Estimates for ideal, clean interfaces

| Formula | Functional | Remark | Reversible work per unit area to separate the interface into two free surfaces [J m⁻²] |
|---|---|---|---|
| Si-terminated CoSi (111) (FeSi type)–Zr (0001) interface | estimated r2SCAN+rVV10 | this method has passed no lab check, and failed one on pairs that react | 4.66 |